ML-r2SCAN gives P in Pt at 600 K a free energy of solute segregation to grain boundaries of -1.4 eV. ML-r²SCAN on a learned potential's paths gives Fe migration by the vacancy mechanism in SrFe2 in Fd-3m (path: the easiest) a migration barrier of 0.7 eV. ML-r²SCAN with hybrid band edges predicts that a Ti0.9Tb0.1O1.95 gate dielectric on InAlAs2 (remark: a learned potential made the glass; this method failed a lab check; 4f levels left out) has a CBM of Ti0.9Tb0.1O1.95 relative to InAlAs2 of 0.5 eV. ML-r²SCAN+rVV10 predicts that a (01-12) slab of La8As3NS3 in R-3m, rhombohedral has a workfunction of 2.7 eV.